A fitted model's guesses

formula; space group; method; specific surface energy [J m-2]
H1 Mg2 Pd2(001) surface; Cmce; ML-r2SCAN; 1.13
ordered CsBTe1.5Se0.5(110) surface; Cmc21; ML-r2SCAN; 0.11
Fe2 Pd1 Sn1(001) surface; I4/mmm; ML-r2SCAN; 1.46
F5 Ga1 Sn1(100) surface; C2/c; ML-r2SCAN; 0.19
Ag2 Mg8 Ni1(311) surface; C2/m; ML-r2SCAN; 0.86
Ge1 H1 Ta1 Y1(113) surface; P4/nmm; ML-r2SCAN+rVV10; 1.83
Ac1 As2 Cu1(100) surface; Fm-3m; ML-r2SCAN+rVV10; 0.97
Ag24 F7 I1 S8(11-20) surface; R3; ML-r2SCAN; 0.31
Ni2 Si3 W3(10-10) surface; P63/mcm; ML-r2SCAN; 2.27
Na(P2HO4)(P2H2O4)·2H2O(110) surface; P-1; ML-r2SCAN+rVV10; 0.20
N1 Nb2 Tl1(20-21) surface; P63/mmc; ML-r2SCAN; 1.41
Ga3 Pd4 Si3 Y5(10-11) surface; P31; ML-r2SCAN; 1.35
B1 Fe1 Ni2(001) surface; Pnma; ML-r2SCAN; 2.52
Lu1 Nb1 O6 W1(010) surface; P-1; ML-r2SCAN; 1.14
Bi1 Cu1 P2 Se6(11-20) surface; R-3; ML-r2SCAN+rVV10; 0.38
Ag1 Mg1 Sn1(100) surface; F-43m; ML-r2SCAN; 0.88
Ni2 Pt1 Zr1(021) surface; Cmcm; ML-r2SCAN; 2.25
Co1 Rh3(110) surface; Pm-3m; ML-r2SCAN; 2.43
Sc1 Zn2(121) surface; Imma; ML-r2SCAN; 1.39
Ce1 Dy1 S1(100) surface; Pnma; ML-r2SCAN+rVV10; 1.18
Al1 Pd1 Sc1(210) surface; P42/mmc; ML-r2SCAN; 1.53
Ca1 Ge2 O6 V1(100) surface; C2/c; ML-r2SCAN+U+rVV10; 1.19
K1 N30 W19(10-10) surface; P-62m; ML-r2SCAN; 1.57
Au1 Ga2 Li1 Se4(100) surface; I-4; ML-r2SCAN; 0.43